Estimated by a model fitted to DFT

ML-predicted r2SCAN+rVV10 run on hexagonal TiSe (10-10)/SiO2 (001) [P41212] (remark: this method failed a lab check: work of separation) finished: interfacial work of separation = 1.7 J/m²
ML-predicted r2SCAN+rVV10 run on monoclinic SrBi2O4 (100)/tetragonal SrHCl (001) finished: interfacial work of separation = 0.18 J/m²
ML-predicted r2SCAN+rVV10 run on face-centered cubic Ni (110)/γ′-Cu3Al (100) finished: interfacial work of separation = 3.67 J/m²
ML-predicted r2SCAN+rVV10 run on tetragonal TiAl3 (112)/tetragonal KAgO (101) (remark: this method failed a lab check: work of separation) finished: interfacial work of separation = 1.58 J/m²
ML-predicted r2SCAN+rVV10 run on P6/mmm YGa2(10-11) on P-3m1 Sc2C(01-11) finished: interfacial work of separation = 2 J/m²
ML-predicted r2SCAN+rVV10 run on orthorhombic YGe (111)/tetragonal ZrSiS (001) finished: interfacial work of separation = 1.17 J/m²
ML-predicted r2SCAN+rVV10 run on Im-3m V(100) on Fm-3m CeO2(110) (remark: this method failed a lab check: work of separation) finished: interfacial work of separation = 2.95 J/m²
ML-predicted r2SCAN+rVV10 run on P63/mmc Tc(0001) on I4/mmm WSi2(101) finished: interfacial work of separation = 4.32 J/m²
ML-predicted r2SCAN+rVV10 run on hexagonal Ru (0001)/cubic BeS (111)B (remark: this method failed a lab check: work of separation) finished: interfacial work of separation = 1.45 J/m²
ML-predicted r2SCAN+rVV10 run on tetragonal Sn (110)/orthorhombic RbO (013) (remark: this method failed a lab check: work of separation) finished: interfacial work of separation = 0.34 J/m²
ML-predicted r2SCAN+rVV10 run on Fm-3m CaF2(110) on R-3m Ba2NF(01-12) finished: interfacial work of separation = 0.47 J/m²
ML-predicted r2SCAN+rVV10 run on cubic CeO2 (110)/rhombohedral InSe (0001) finished: interfacial work of separation = 0.34 J/m²
ML-predicted r2SCAN+rVV10 run on Tl(0001) on S-ended Ti2SC(0001) (211 MAX structure) (remark: this method has passed no lab check, and failed one on pairs that react) finished: interfacial work of separation = 1.13 J/m²
ML-predicted r2SCAN+rVV10 run on cubic TaIr3 (110)/cubic CaF2 (110) (remark: this method failed a lab check: work of separation) finished: interfacial work of separation = 1.39 J/m²
ML-predicted r2SCAN+rVV10 run on hexagonal SrPd5 (0001)/cementite-type Cr3C (010) finished: interfacial work of separation = 5.15 J/m²
ML-predicted r2SCAN+rVV10 run on monoclinic TaTe2 (20-1)/cubic TaC (100) finished: interfacial work of separation = 0.98 J/m²